# ML estimates for materials that may not exist (not first-principles results)

Formula & Space group & System & Functional & Remark & Result \\
\hline
Sc$_4$Ti$_4$Ga$_5$Sn$_3$Pd$_6$ & Fm$\bar{3}$m & - & ML-r2SCAN meta-GGA & - & predicted band gap 0.00 eV \\
K$_6$Li$_9$Y$_3$Sc$_2$O$_{15}$ & P$\bar{1}$ & - & ML-r2SCAN+U & without LO-TO splitting & top optical phonon 684 cm-1 \\
Ba$_2$Zr$_7$O$_{16}$ & R$\bar{3}$ & Mo$_{\mathrm{Zr}}$ & ML-DD-RSH-CAM & further charges may be stable & transition level above valence band (+1/0) 3.81 eV \\
Ba27Ag3Sb3N11 & Pmma & N migration by the interstitial mechanism, path: the easiest & ML-r2SCAN on a learned potential's paths & - & migration barrier 0.94 eV \\
ZrTi2Nb & Pmma & - & ML-r2SCAN meta-GGA & - & plasma frequency 3.29 eV \\
YHfNi$_2$As$_2$ & P6$_3$/mmc & - & ML-r2SCAN meta-GGA & - & shear modulus 73 GPa \\
β-Al$_{1.5}$In$_{0.5}$O$_3$–β-Ga$_2$O$_3$ heterointerface, ($\bar{2}$01) orientation, at the in-plane lattice constant of β-Al$_{0.75}$Ga$_{1.25}$O$_3$ & - & - & an ML model of a dielectric-dependent hybrid + spin-orbit coupling & this method failed a lab check & electron barrier from the first layer into the second -0.95 eV \\
non-crystalline As$_{0.42}$Se$_{0.34}$S$_{0.17}$Te$_{0.07}$ & - & - & ML-r2SCAN+D3 & a learned potential made the glass & formation energy -0.01 eV/atom \\
Mg$_{15}$O$_{14}$ & P4/mmm & - & ML-r2SCAN meta-GGA & - & predicted band gap 0.00 eV \\
Bi$_4$Se$_3$S$_3$ (010) surface & Pmc2$_1$ & - & ML-r2SCAN meta-GGA & - & adsorption energy of OH by r2SCAN 0.69 eV \\
SrMg$_4$Ni & Pmma & - & ML-r2SCAN meta-GGA & - & shear modulus 20.2 GPa \\
MgMoF6 & R-3 & - & ML-r2SCAN meta-GGA & - & bulk modulus 20.6 GPa \\
CuPdO3 & C2/m & at 300 K & ML-r2SCAN+U & - & isotopically pure lattice thermal conductivity 24.2 W/(m K) \\
K$_2$PbPuBr$_8$ & P$\bar{1}$ & - & ML-r2SCAN+rVV10 & - & mean electron mass 20.6 m_e \\
PbMgNpO$_6$ & P$\bar{3}$1c & O$_{\mathrm{Mg}}$ & ML-HSE06 hybrid DFT & further charges may be stable & transition level above valence band (0/-1) 1.77 eV \\
monoclinic lanthanum oxyorthosilicate & - & F$_{\mathrm{O}}$, under the most favorable growth conditions for the defect & ML-r2SCAN with HSE06 band edges & further charges may be stable & formation energy with Fermi level in mid gap -0.47 eV \\